Estimates for ideal, clean interfaces

| Crystal | Method | Remark | Work of separation [J/m²] |
|---|---|---|---|
| Im-3m W(110) on P42/mnm MgF2(110) | ML-r2SCAN+rVV10 | this method failed a lab check: work of separation | 0.69 |
| Pm-3m YbHg(100) on Fm-3m Rh2P(110) | ML-r2SCAN+rVV10 | - | 3.12 |
| P-3m1 PtSe2 (0001)/Pnma TiSi (001) stack | ML-r2SCAN+rVV10 | - | 1.13 |
| Cmcm YGe (111)/Cmcm TiSi2 (010) stack | ML-r2SCAN+rVV10 | - | 2.58 |